ML-HSE predicts that a (031)-oriented surface of rubidium barium neptunium sulfide RbBa₂NpS₅ (Immm) (from the bulk band edges) has an ionization potential of 4.84 eV.
ML-HSE gives the (10-17) surface of BaSiO3 (R-3m) (from the bulk band edges) an ionization potential of 5.66 eV.
ML-HSE predicts that a (001)-oriented surface of calcium thorium sulfide Ca₂ThS₄ (Pbam) (from the bulk band edges) has an ionization potential of 5.90 eV.
ML-HSE gives a (010)-oriented surface of CsK₂RbMg₄Fe₄S₁₂ (Pc) (from the bulk band edges) an ionization potential of 6.02 eV.
ML-r²SCAN gives the (100) surface of Ra3GaSbO7 (I4mm) (from the bulk band edges) an ionization potential of 4.03 eV.
ML-r2SCAN+rVV10 gives a (201)-oriented surface of cesium calcium magnesium arsenide Cs₂CaMgAs₂ (P-4m2) (from the bulk band edges) an ionization potential of 2.90 eV.
ML-r²SCAN gives a (013)-oriented surface of VO(AsO₄) (Pnma) (from the bulk band edges) an ionization potential of 8.61 eV.
ML-r2SCAN+U gives a (10-10)-oriented surface of lithium iron oxide Li₇Fe₅O₁₂ (P-3) (from the bulk band edges) an ionization potential of 5.01 eV.